Surrogate-model predictions

Formula & Functional & Work of interfacial separation [J/m^2] \\
\hline
Pm-3m TiIr3(100)/Im-3m Fe(110) interface & ML-estimated r2SCAN+rVV10 & 5.14 \\